Surrogate-model predictions

1. film of HfTe<sub>2</sub> (0001) on TlBiTe<sub>2</sub> (0001): ML-r2SCAN+rVV10 (remark: this method failed a lab check: work of separation) work of separation 0.27 J/m²
2. film of TaBO<sub>4</sub> (110) on CsPbCl<sub>3</sub> (100): ML-r2SCAN+rVV10 work of separation 0.41 J/m²